Estimates for ideal, clean interfaces

At the ML-estimated r2SCAN+rVV10 level, tetragonal MnPd(001) grown on tetragonal V$_{5}$Si$_{3}$(100) shows a work of separation of 4.1 J/m2.

According to ML-estimated r2SCAN+rVV10, Nb(110) on AlPO4(10−12) (berlinite structure) (remark: this method failed a lab check: a work of adhesion's change between two substrates) has a work of separation of 1.97 J/m2.

According to ML-estimated r2SCAN+rVV10, α2-Ti$_{3}$Al(20$\bar{2}$1) grown on bcc Nb(110) has a work of separation of 4 J/m2.

At the ML-estimated r2SCAN+rVV10 level, hexagonal Pd$_{2}$Si(0001) grown on monoclinic Nb$_{2}$O$_{5}$(100) (remark: this method failed a lab check: work of separation) shows a work of separation of 1.14 J/m2.

According to ML-estimated r2SCAN+rVV10, fcc Rh(100) grown on rhombohedral RbErO$_{2}$(0001) (remark: this method failed a lab check: work of separation) has a work of separation of 0.5 J/m2.

At the ML-estimated r2SCAN+rVV10 level, I41/amd Mo2N(001) on P213 CoSi(110) shows a work of separation of 3.34 J/m2.

At the ML-estimated r2SCAN+rVV10 level, trigonal BaMg$_{2}$Bi$_{2}$(10$\bar{1}$1) grown on perovskite NdScO$_{3}$(001) shows a work of separation of 0.97 J/m2.

According to ML-estimated r2SCAN+rVV10, Pbca HfO2(010) on Pm-3m Sr3BiN(110) has a work of separation of 1.06 J/m2.

At the ML-estimated r2SCAN+rVV10 level, triclinic HfZrO$_{4}$(001) [baddeleyite (001)] grown on rhombohedral KPrO$_{2}$(10$\bar{1}$4) shows a work of separation of 1.44 J/m2.

According to ML-estimated r2SCAN+rVV10, hexagonal Mg(10$\bar{1}$0) grown on hexagonal GaS(0001) (remark: this method failed a lab check: work of separation) has a work of separation of 0.39 J/m2.

According to ML-estimated r2SCAN+rVV10, cubic Co$_{2}$MnSi(111) grown on CaCu5-type ThIr$_{5}$(0001) has a work of separation of 4.93 J/m2.

According to ML-estimated r2SCAN+rVV10, orthorhombic Ni$_{3}$B(011) grown on monazite NdPO$_{4}$(010) (remark: this method failed a lab check: work of separation) has a work of separation of 1.15 J/m2.

According to ML-estimated r2SCAN+rVV10, C2/m Ni3Sn4(20-1) on Pm-3m TbHg(100) has a work of separation of 2.97 J/m2.

At the ML-estimated r2SCAN+rVV10 level, Pnma BaCO3(001) on Cmcm KCuO2(110) shows a work of separation of 0.9 J/m2.

According to ML-estimated r2SCAN+rVV10, orthorhombic ScSi(010) grown on orthorhombic Ni$_{2}$Ge(100) has a work of separation of 3.56 J/m2.

According to ML-estimated r2SCAN+rVV10, the HfN(110)–AgMg(110) interface (remark: this method has passed no lab check, and failed one on pairs that react) has a work of separation of 2.59 J/m2.

At the ML-estimated r2SCAN+rVV10 level, cubic LuRh$_{2}$(110) grown on bcc Na(110) shows a work of separation of 1.63 J/m2.

At the ML-estimated r2SCAN+rVV10 level, cubic RuAl(100) grown on L12 ScRh$_{3}$(110) shows a work of separation of 4.62 J/m2.

At the ML-estimated r2SCAN+rVV10 level, P63/mmc Hf(10-10) on P63/mmc Zr2InN(10-10) shows a work of separation of 2.98 J/m2.

According to ML-estimated r2SCAN+rVV10, Fd-3m MgAl2O4(110) on Pm-3m SrZrO3(110) has a work of separation of 2.89 J/m2.

According to ML-estimated r2SCAN+rVV10, P42/ncm AuBr(001) on Pm-3m RbGeI3(100) has a work of separation of 0.15 J/m2.

At the ML-estimated r2SCAN+rVV10 level, F-43m GaP(110) on P21/c ZnAs2(100) shows a work of separation of 0.45 J/m2.

At the ML-estimated r2SCAN+rVV10 level, Ca(001) on Ti2N(110) (anti-rutile structure) (remark: this method has passed no lab check, and failed one on pairs that react) shows a work of separation of 1.83 J/m2.

At the ML-estimated r2SCAN+rVV10 level, trigonal ZrTe$_{2}$(0001) grown on trigonal HfS$_{2}$(0001) (remark: this method failed a lab check: work of separation) shows a work of separation of 0.25 J/m2.